Within an ML model of the study of adsorption in HSE06 (starting from r2SCAN+rVV10's structures), the (631) surface of Sc10C3Sb4 (space group I4/mmm) is found to have a H adsorption energy (HSE06) of -1.1 eV. rhombohedral Hf3Pb2N2(01-18) (space group R-3m) was studied in an ML model of the study of adsorption in HSE06 (starting from r2SCAN's structures), where its adsorption energy E_ads of CO calculated with the HSE06 hybrid functional equals -1.5 eV. Within ML-r2SCAN, the (001) surface of BaTi8FeSc26LaO5 (space group I4mm) is found to have a ΔE_H* (r2SCAN) of -0.9 eV. Within ML-RPBE, cubic ScAg2Zn(111) (space group F-43m) is found to have an energy of carbon adsorption with the revised Perdew–Burke–Ernzerhof (RPBE) functional of 2.5 eV. Within ML-RPBE, tetragonal GaWAl6(112) (space group P4/mmm) is found to have a CH3 adsorption energy (RPBE) of 0.6 eV. Within ML-RPBE, orthorhombic BaAg2In4(110) (space group Cmmm) is found to have an energy of hydrogen adsorption with the revised Perdew–Burke–Ernzerhof (RPBE) functional of 0.2 eV. orthorhombic SrMg7Zn5(100) (space group Imm2) was studied in an ML model of the study of adsorption in HSE06 (starting from r2SCAN's structures), where its adsorption energy E_ads of CO calculated with the HSE06 hybrid functional equals -0.7 eV. Within an ML model of the study of adsorption in HSE06+D4 (starting from r2SCAN's structures), rhombohedral Sc3Ti3Rh4N2(10-14) (space group R-3m) is found to have a HSE06-D4 E_ad of O of -2.7 eV.